# A fitted model's guesses for real and hypothetical materials (not first-principles results)

ML-DFT (r2SCAN) run on Ra2PbTiO6 (space group Amm2) finished: elastic shear modulus = 62 GPa
ML-DFT (r2SCAN) run on NaEr(MoO4)2 (space group P21/m) finished: high-frequency dielectric constant = 3.74
ML-DFT (r2SCAN) run on amorphous Al2O3/ZnO-doped SiO2 (16.3 mol% Al2O3 and 7 mol% ZnO) (remark: a learned potential made the glass) finished: dielectric constant κ (static) = 4.96
ML-DFT (r2SCAN) run on Ba2FeGaO5 (space group Cmc21) finished: hole effective mass = 8.0 m₀
an ML model of a calculation of effective masses (r²SCAN on HSE06's structure, without spin-orbit coupling) run on LiMgGaO3 (space group P21) finished: direction-averaged hole mass = 4.3 m₀
ML-DFT (r2SCAN) run on Cu2CdSiTe2S2 (space group C2), neutral Te vacancy (V_Te), Te-rich finished: defect formation energy = 2.11 eV
an ML model of a dielectric-dependent hybrid + SOC run on junction between CaHfxTi1−xO3 (x = 0.25) and KTaxSb1−xO3 (x = 0.5) grown on Ba0.5Sr0.5TiO3(001) (remark: this method failed a lab check) finished: valence-band edge of the first layer above that of the second layer = 0.52 eV
ML-DFT (r2SCAN) run on amorphous Si0.64Ca0.36OxNy (N/(N+O) = 0.19) (remark: a learned potential made the glass) finished: dielectric constant κ (static) = 8.5
an ML model of the study of adsorption in HSE06+D4 (starting from r²SCAN's structures) run on EuFe4P12 (space group P-4c2), (112) surface plane finished: HSE06+D4 adsorption energy of oxygen = -0.16 eV
ML-DFT (r2SCAN) run on Zn3Ca2(PO4)3F (space group P-4m2) finished: hole effective mass = 4.3 m₀
an ML model of a learned potential run on amorphous Al2O3-SiO2-TiO2-MgO (25.5 mol% SiO2, 21.5 mol% TiO2 and 18.8 mol% MgO, balance Al2O3) finished: density ρ = 2.93 g/cm^3
ML-r²SCAN+rVV10 run on PdCoO2(01−12) (delafossite type)/Na(110) interface (remark: this method failed a lab check) finished: work of separation = 1.77 J/m^2
ML-r²SCAN+U and HSE06 run on MnNb3(PO4)6 (space group P-1) finished: static relative permittivity = 10.0
ML-r²SCAN with HSE06 band edges run on LaAlO3 (space group Pnma), O vacancy (V_O), under the most favorable growth conditions for the defect (remark: further charges may be stable) finished: formation energy for EF in the middle of the band gap = -0.67 eV
ML-DFT (r2SCAN) run on Rh in Al at 600 K finished: segregation free energy at grain boundaries (ΔF_seg) = -0.51 eV
an ML model of the study of adsorption in HSE06+D4 (starting from r²SCAN's structures) run on Zr32N31 (space group Pm-3m), (100) surface finished: HSE06+D4 adsorption energy of hydrogen = -0.61 eV
ML-r²SCAN+rVV10 run on amorphous Si0.82Ti0.11Sr0.07O1.93 (remark: a learned potential made the glass) finished: Young's modulus of elasticity = 63 GPa
ML-r²SCAN+U run on VCrPb2O8 (space group C2) finished: estimated electronic band gap = 0.48 eV
ML-DFT (r2SCAN) run on Co6Ni6TePt9Pb5 (space group C2/m) finished: ρ(300 K) = 36.3 uOhm cm
ML-DFT (r2SCAN) run on rhodium in nickel at 900 K finished: segregation free energy at grain boundaries (ΔF_seg) = -0.24 eV
ML-r²SCAN and r²SCAN+rVV10 run on CsPmTe2 (space group R-3m) finished: static relative permittivity = 12.2
ML-r²SCAN+rVV10 run on MoSi2N4 monolayer contacted by MoSi2(110) finished: work of separation without relaxation = 0.38 J/m^2
ML-r²SCAN+U+rVV10 run on GeIn2I4 (space group I-42m), (101) surface plane finished: specific surface energy = 0.14 J/m^2
ML-HSE06 + SOC run on In0.375Ga0.625As/In0.8125Ga0.1875As0.5625P0.4375 on InP(001) (remark: this method failed a lab check) finished: conduction-band edge of the second layer above that of the first layer = 0.07 eV